Crystal & Symmetry & Case & Theory & Remark & Result \\
\hline
Bi₁₆Ni₆CoC & P-3m1 & - & ML-r²SCAN & - & formation energy 0.07 eV per atom \\
Cd₂Mg₆Te₇Se & Pm-3m & Cu-on-Cd substitution & an ML model of the study of a defect (r²SCAN+rVV10, against HSE06's band edges, with one trapped carrier's self-interaction removed) & further charges may be stable & defect's formation energy in mid-gap, under the growth that favours it 0.41 eV \\
a-SiO₂/LaNi interface & - & - & ML-r²SCAN & a learned potential made the glass & unrelaxed work of separation 2.19 J/m² \\
orthorhombic HfSi(001)/cubic MgSe(100) & - & - & ML-r²SCAN+rVV10 & this method failed a lab check & work of separation 0.91 J/m² \\
In₀.₅Ga₀.₅As₀.₅₆₂₅Sb₀.₄₃₇₅–MgS₁₋ₓTeₓ (x = 0.4375) heterointerface on MgSe(110) & - & - & ML-HSE06 + SOC & this method failed a lab check & hole barrier from the first layer into the second 1.57 eV \\
VGa₂ZnO₆ (001) surface & C2/c & from the bulk band edges & ML-HSE06 & - & ionization energy 7.21 eV \\
Ta-terminated Ta₂N(0001) (ε-Fe2N structure) with a Co(0001) overlayer & - & - & ML-r²SCAN+rVV10 & this method failed a lab check & work of separation 5.52 J/m² \\
non-crystalline Hf₃₄.₄Zr₃.₈O₃₂.₈N₂₉.₁ & - & - & ML-r²SCAN with HSE06's shift & a learned potential made the glass; this method failed a lab check & predicted Tauc gap 3.21 eV \\